Properties predicted by machine learning (not calculations).

Formula & Space group & Case & Method & Result \\
\hline
Rh6NbSi4 & P-6m2, hexagonal & - & ML-r2SCAN meta-GGA & interband ε2 at 1.5 eV 26 \\
MnLi4N2 & P-1, triclinic & - & ML-r2SCAN meta-GGA & longitudinal sound velocity vL 6.6 km/s \\
Hf24ZnInCo10 & R-3m & - & ML-r2SCAN meta-GGA & maximum sphere-projected spin moment 0.8 μ_B \\
Mo6GaZnZr6 & I4/mmm, tetragonal & - & ML-r2SCAN meta-GGA & rms band velocity at the Fermi level 3.5 ×10⁵ m/s \\
ZrCu3Pt6Co18 & I-4m2, tetragonal & - & ML-r2SCAN meta-GGA & magnetic moment 1.27 μB per atom \\
Sr6V2GePdO15 & P-3m1, trigonal & T = 300 K & ML-r2SCAN meta-GGA & isochoric heat capacity Cv 2.6 MJ/(m³ K) \\
Zn7Pt & P-6m2, hexagonal & - & ML-r2SCAN meta-GGA & density of states at the Fermi level 0.23 per eV per atom \\
Ta2Ru3In & Fmmm & - & ML-r2SCAN meta-GGA & dip reflectance 52 % \\